| Formula | Theory | Remark | n-type Schottky barrier [eV] |
|---|---|---|---|
| ScRh on 4H-SiC(000-1) | ML-r²SCAN with HSE06 band edges | this method failed a lab check | 1.81 |
| NbIr3 on ZnSe(110) | ML-r²SCAN with HSE06 band edges | this method failed a lab check | 0.87 |
| Zr5Ge3 deposited on AlGaSb2 (001) | ML-r²SCAN with HSE06 band edges | this method failed a lab check | 0.53 |
| Ag deposited on GaN (0001) | ML-r²SCAN with HSE06 band edges | this method failed a lab check | 0.81 |
| ZrNi deposited on Si (001) | ML-r²SCAN with HSE06 band edges | this method failed a lab check | 0.33 |
| Nb3Ga2 on GaAs(110) | ML-r²SCAN with HSE06 band edges | this method failed a lab check | 0.50 |
| WRh3 deposited on ZnO (10-10) | ML-r²SCAN with HSE06 band edges | this method failed a lab check | 0.14 |
| TiGa3 deposited on SiGe (001) | ML-r²SCAN with HSE06 band edges | this method failed a lab check | 0.57 |
| VZn3 deposited on Si (001), with segregated Er | ML-r²SCAN with HSE06 band edges | this method failed a lab check; 4f levels left out | 0.30 |
| Ti3Pd5 on O-terminated diamond(001) | ML-r²SCAN with HSE06 band edges | this method failed a lab check | 2.77 |
| WGe2 deposited on GaN (000-1) | ML-r²SCAN with HSE06 band edges | this method failed a lab check | 0.54 |
| BePd deposited on InAs (001) | ML-r²SCAN with HSE06 band edges | this method failed a lab check | -0.36 |
| Nb3Os deposited on AlGaAs2 (110) | ML-r²SCAN with HSE06 band edges | this method failed a lab check | 0.73 |
| Ti2Pd3 on F-terminated diamond(001) | ML-r²SCAN with HSE06 band edges | this method failed a lab check | 0.66 |
| TaB2 deposited on ZnO (000-1) | ML-r²SCAN with HSE06 band edges | this method failed a lab check | 0.02 |
| TaRu deposited on diamond (001) | ML-r²SCAN with HSE06 band edges | this method failed a lab check | 4.16 |
| Ta2C deposited on Ge (110) | ML-r²SCAN with HSE06 band edges | this method failed a lab check | 0.41 |
| Nb3Rh deposited on ZnO (10-10) | ML-r²SCAN with HSE06 band edges | this method failed a lab check | -0.15 |
| Zr3Ir deposited on Si (111), with segregated F | ML-r²SCAN with HSE06 band edges | this method failed a lab check | 0.32 |
| ZrPd3 deposited on O-terminated diamond (110) | ML-r²SCAN with HSE06 band edges | this method failed a lab check | 3.47 |
| HfSn deposited on diamond (001) | ML-r²SCAN with HSE06 band edges | this method failed a lab check | 3.87 |
| Lu5Si3 on GaN(000-1) | ML-r²SCAN with HSE06 band edges | this method failed a lab check | 0.39 |
| SrVO3 deposited on AlGaN2 (10-10) | ML-r²SCAN with HSE06 band edges | this method failed a lab check | 2.05 |
| Ti2Cu3 deposited on 4H-SiC (000-1) | ML-r²SCAN with HSE06 band edges | this method failed a lab check | 1.17 |